ML estimates for materials that may not exist (not calculations).

With ML-r²SCAN, we obtain for amorphous Ge₃₀.₇Ti₅.₄O₄₇.₃N₁₆.₆ (remark: a learned potential made the glass) an E_form of -1.8 eV atom⁻¹.
Calculations on amorphous Si₁₉.₆La₁₅.₅Ti₁.₈O₅₆.₇N₆.₃ with ML-r²SCAN (remark: a learned potential made the glass) yield an E_form of -3.1 eV atom⁻¹.
Calculations on amorphous Si73Sc27 oxynitride with 33% N with ML-r²SCAN (remark: a learned potential made the glass) yield an E_form of -2.4 eV atom⁻¹.
With ML-r2SCAN+D3, we obtain for amorphous gallium-germanium-silicon-sulfur (9 at.% Ga, 52 at.% Ge, 4 at.% Si and 35 at.% S) (remark: a learned potential made the glass) an E_form of -0.2 eV atom⁻¹.
With ML-r²SCAN, we obtain for amorphous Si52La28Al20 oxynitride with 37% N (remark: a learned potential made the glass) an E_form of -2.5 eV atom⁻¹.
With ML-r2SCAN+D3, we obtain for amorphous silicon-antimony-phosphorus-tellurium-selenium (19 at.% Si, 8 at.% Sb, 27 at.% P, 25 at.% Te and 21 at.% Se) (remark: a learned potential made the glass) an E_form of -0.1 eV atom⁻¹.
With ML-r²SCAN, we obtain for amorphous Si62Al25Y13 oxynitride with 26% N (remark: a learned potential made the glass) an E_form of -2.5 eV atom⁻¹.
Calculations on amorphous Ge₂₇.₆Ti₆.₅O₆₁.₃N₄.₆ with ML-r²SCAN (remark: a learned potential made the glass) yield an E_form of -2.2 eV atom⁻¹.